GaAgPdZr (F-43m); ML-DFT (r2SCAN); imaginary part of the interband dielectric function at 0.5 eV: 10.5
C4H12BN (P-1); ML-DFT (r2SCAN); C66: 7.5 GPa